Estimates, from a fitted model

Columns: ML-estimated elastic constant C12 [GPa]; ML-estimated enthalpy of formation [eV/atom]; ML-estimated volume per atom V₀ [Å³ per atom]
Mg3Re5In9Ru (No. 189): 86, -0.02, 19.5
W0.95Mo0.05: 205, -0.02, 15.8
BaAgF3: 45.4, -2.89, 17.3
Mn2.43Fe0.47Ca0.12Al1.98Si0.6Ge2.4O12: 113, -2.51, 10.4
CsCl0.15Br0.85: 9.4, -2.13, 39
Y0.94Fe0.06: 29.0, -0.05, 32
CuZrO3: 89, -2.56, 11.9
CoNiCl: 54, -0.48, 15.6